{"compound": "tetragonal K₄ScI₆F", "space_group": "No. 82", "method": "ML-r²SCAN+U+rVV10 shifted to the HSE06 gap", "refractive index at long wavelengths": 1.81}
{"compound": "triclinic Na₄Ca₂PoTe₇As₂", "space_group": "No. 1", "method": "ML-r²SCAN+rVV10 shifted to the HSE06 gap", "refractive index at long wavelengths": 3.15}
{"compound": "LiB2H33C22", "space_group": "Fm-3m", "method": "ML-r²SCAN+rVV10 shifted to the HSE06 gap", "refractive index at long wavelengths": 1.70}
{"compound": "orthorhombic ordered BaTe₀.₂₅Se₀.₅S₀.₂₅", "space_group": "No. 74", "method": "ML-r²SCAN+rVV10 shifted to the HSE06 gap", "refractive index at long wavelengths": 2.21}
{"compound": "orthorhombic K₂MnBi", "space_group": "No. 63", "method": "ML-r²SCAN shifted to the HSE06 gap+SOC", "refractive index at long wavelengths": 2.87}
{"compound": "triclinic C₉H₁₅N₃O", "space_group": "No. 2", "method": "ML-r²SCAN+rVV10 shifted to the HSE06 gap", "refractive index at long wavelengths": 1.67}
{"compound": "monoclinic Ba₂TaN₃", "space_group": "No. 15", "method": "ML-r²SCAN shifted to the HSE06 gap", "refractive index at long wavelengths": 2.37}
{"compound": "tetragonal Na₄PtS", "space_group": "No. 123", "method": "ML-r²SCAN shifted to the HSE06 gap", "refractive index at long wavelengths": 2.32}
{"compound": "Bi2MnGeO6", "space_group": "P1", "method": "ML-r²SCAN+U shifted to the HSE06 gap", "refractive index at long wavelengths": 2.23}
{"compound": "monoclinic SbOF", "space_group": "No. 14", "method": "ML-r²SCAN+rVV10 shifted to the HSE06 gap", "refractive index at long wavelengths": 1.91}
{"compound": "Ba4LaTa4CrO15", "space_group": "Cm", "method": "ML-r²SCAN+U shifted to the HSE06 gap", "refractive index at long wavelengths": 2.34}
{"compound": "monoclinic ordered Sn₀.₅Ge₀.₅Bi₂TeO₈", "space_group": "No. 12", "method": "ML-r²SCAN+rVV10 shifted to the HSE06 gap", "refractive index at long wavelengths": 2.20}